Approximate values from a learned model for known or invented materials (not simulated directly):

Calculations on C11H8BrNO3 (P-1) with ML-r2SCAN yield a hole mass of 7.9 m_e.
Calculations on a Bi$_{2}$Te$_{2}$S(0001)/Mg$_{2}$Si(111) heterostructure with ML-r2SCAN+rVV10 with HSE06 band edges yield a valence offset (film less substrate) of -1.02 eV.